Estimated by a model fitted to DFT

CuAl (001) [C2/m] on a Cu3TaTe4 (110) [P-43m] substrate by estimated r2SCAN+rVV10 (remark: this method failed a lab check: work of separation) -> work of separation 1.18 J/m²
P63/mmc AlTi4N3(0001) on Pbca HfO2(010) by estimated r2SCAN+rVV10 (remark: this method failed a lab check: work of separation) -> work of separation 3.3 J/m²
Y4C5 (100) [Pbam] on a HfGeTe4 (010) [Cmc2_1] substrate by estimated r2SCAN+rVV10 (remark: this method failed a lab check: work of separation) -> work of separation 1.02 J/m²
Nb(110) on TiSi2(010) (C49 structure) by estimated r2SCAN+rVV10 (remark: this method has passed no lab check, and failed one on pairs that react) -> work of separation 4.03 J/m²
NbRu (101) [P4/mmm] on a Sr3GaN3 (10-11) [P6_3/m] substrate by estimated r2SCAN+rVV10 (remark: this method failed a lab check: work of separation) -> work of separation 1.64 J/m²
Ta2N (10-10) [P-31m] on a HfSi2 (001) [Cmcm] substrate by estimated r2SCAN+rVV10 -> work of separation 3.32 J/m²
P42/nmc Nb4O5(101) on P6/mmm SrPd5(10-10) by estimated r2SCAN+rVV10 -> work of separation 2.75 J/m²
Cu2GeTe3 (010) [Imm2] on a Ba2In2O5 (100) [Ima2] substrate by estimated r2SCAN+rVV10 (remark: this method failed a lab check: work of separation) -> work of separation 1.75 J/m²
NdHg (111) [Pm-3m] on a V2GaC (0001) [P6_3/mmc] substrate by estimated r2SCAN+rVV10 -> work of separation 3.08 J/m²
ZrN (100) [Fm-3m] on a NbN (10-10) [P-6m2] substrate by estimated r2SCAN+rVV10 -> work of separation 2.34 J/m²
Im-3m Ta(100) on I4/mmm Ca4Sb2O(001) by estimated r2SCAN+rVV10 (remark: this method failed a lab check: work of separation) -> work of separation 1.6 J/m²
SrHg (111) [Pm-3m] on an AlB2 (0001) [P6/mmm] substrate by estimated r2SCAN+rVV10 -> work of separation 1.96 J/m²